Estimated by a model fitted to DFT

| Crystal | Theory | Remark | Result |
|---|---|---|---|
| cubic KCl(100) on orthorhombic AlO<sub>2</sub>H(100) | ML-estimated r2SCAN+rVV10 | - | work per unit area to separate the interface into two free surfaces 0.4 J/m^2 |
| tetragonal BaMoO<sub>4</sub>(112) on normal spinel MgIn<sub>2</sub>S<sub>4</sub>(100) | ML-estimated r2SCAN+rVV10 | - | work per unit area to separate the interface into two free surfaces 0.5 J/m^2 |
| B2 TmTl(100) on monoclinic BiVO<sub>4</sub>(010) | ML-estimated r2SCAN+rVV10 | this method failed a lab check: work of separation | work per unit area to separate the interface into two free surfaces 3.5 J/m^2 |
| rhombohedral Al<sub>2</sub>O<sub>3</sub>(0001) on cubic K<sub>2</sub>SiF<sub>6</sub>(111) | ML-estimated r2SCAN+rVV10 | - | work per unit area to separate the interface into two free surfaces 0.9 J/m^2 |
| hexagonal NiSb(0001) on rhombohedral KErS<sub>2</sub>(0001) | ML-estimated r2SCAN+rVV10 | this method failed a lab check: work of separation | work per unit area to separate the interface into two free surfaces 0.5 J/m^2 |
| hexagonal YSi<sub>2</sub>(10-11) on NaCl-type InTe(111) | ML-estimated r2SCAN+rVV10 | - | work per unit area to separate the interface into two free surfaces 0.9 J/m^2 |
| VB(101)–Ti(0001) interface | ML-estimated r2SCAN+rVV10 | this method has passed no lab check, and failed one on pairs that react | reversible work per unit area to separate the interface into two free surfaces 4.9 J/m^2 |
| Pnma Co2Si(101) on R-3m CdCl2(0001) | ML-estimated r2SCAN+rVV10 | this method failed a lab check: work of separation | work per unit area to separate the interface into two free surfaces 0.5 J/m^2 |